Estimates, from a fitted model

For each compound: ML-estimated formation enthalpy [eV/atom]; ML-estimated Debye temperature [K]
Y$_2$Rb$_3$Br$_9$ = -2.2 141
sodium hexachlorotitanate (Fm$\bar{3}$m, No. 225) = -1.9 215
Ag3As = 0.03 195
Re$_5$Ti$_3$ = -0.42 377
Na3Cu2PO6 (C2/m) = -1.9 407
Na2Pt = -0.23 226
Mg5Pb3 = -0.14 216
Mn$_2$Eu$_2$O$_7$ = -2.7 497